Surrogate-model predictions for materials that may not exist

Formula	Space group	System	Method	Remark	Result
Ag3Zn2Ga2	C2/m	-	ML-r2SCAN, from the Fermi surface	-	mean free-carrier plasma frequency ω_pl 7.20 eV
Cs3FeWCl2F9	#4	-	ML-r2SCAN+U	-	estimated band gap 2.11 eV
non-crystalline arsenic-selenium-sulfur (60 at.% As, 24 at.% Se and 16 at.% S)	-	-	ML-r2SCAN with HSE06's shift	a learned potential made the glass; this method failed a lab check	estimated optical band gap (Tauc) 1.36 eV
CuSiO4·F2O	P-1	-	ML-r2SCAN and HSE06	-	static dielectric constant 6.7
LiBeYTe3	#12	-	ML-r2SCAN+rVV10	-	hole effective mass 0.51 mₑ
TiS2/1L-ZrSe3 contact	-	-	ML-r2SCAN+rVV10 with HSE06 band edges	this method failed a lab check	Φ_Bn 1.04 eV
Ag2NbO3	R-3	neutral O vacancy, O-rich	ML-r2SCAN+rVV10	-	formation energy 4.25 eV
hexagonal Pt2B (0001) with a cubic BN (110) overlayer	-	-	ML-r2SCAN+rVV10	this method failed a lab check	work of interfacial separation 1.60 J/m^2
trigonal PtSe2 (0001)/cubic MgO (100)	-	-	ML-r2SCAN+rVV10 with HSE06 band edges	this method failed a lab check	Φ_Bn 4.92 eV
film of rhombohedral KLuS2 (0001) on monoclinic CaGa4O7 (20-1)	-	-	ML-r2SCAN+rVV10 with HSE06 band edges	-	valence band offset of the film with respect to the substrate 3.51 eV
Ca2AuGe3	#70	-	ML-DFT (r2SCAN)	-	bare plasma frequency ω_pl 1.70 eV
PdSe	#84	Se-site Cl (ClSe)	ML-hybrid DFT (HSE06)	further charges may be stable	(+/0) thermodynamic transition level above the valence band edge 0.68 eV
NaGeB3	#166	(0001)-oriented surface	ML-DFT (r2SCAN)	-	valence band maximum below the vacuum level 3.27 eV
Ni (111)/1L-InSe contact	-	-	ML-r2SCAN+rVV10	-	unrelaxed separation energy per unit area 1.01 J/m^2
Rh(111) on Sb2O3(100) (valentinite structure)	-	-	ML-r2SCAN+rVV10 with HSE06 band edges	-	Φ_Bn 1.46 eV
Sc	P6/mmm	dilute Ag solute	ML-DFT (r2SCAN)	-	solution energy relative to the elemental solute -0.20 eV
Th2Mn2Ni15	#166	(10-11)-oriented surface	ML-DFT (r2SCAN)	-	work function Φ 3.90 eV
tetragonal Sn (110)/tetragonal AlInAs2 (112) [zincblende (110)]	-	-	ML-r2SCAN+rVV10 with HSE06 band edges	this method failed a lab check	Φ_Bn 0.71 eV
β-Al0.75In0.5Ga0.75O3/β-In0.25Ga1.75O3, strained to β-Ga2O3 (010)	-	-	an ML model of a dielectric-dependent hybrid + spin-orbit coupling	this method failed a lab check	valence band offset of the first layer with respect to the second layer 0.08 eV
Lu15InZr16O56	C2	-	ML-DFT (r2SCAN)	-	shear modulus G 75 GPa
Bi4(P2Se6)3	P-1	F on Se's site, in the growth that favours it most	ML-r2SCAN+rVV10 with HSE06 band edges	further charges may be stable	formation energy (E_F = E_g/2) 0.69 eV
Os(0001) on TiC(001) (rock salt structure)	-	-	ML-r2SCAN+rVV10	this method failed a lab check	work of separation (WoS) 3.74 J/m^2
SrSe	#150	-	ML-hybrid DFT (HSE06)	-	estimated band gap 3.11 eV
film of cubic AgBr (100) on cubic BaO (100)	-	-	ML-r2SCAN+rVV10 with HSE06 band edges	-	valence band offset of the film with respect to the substrate 0.37 eV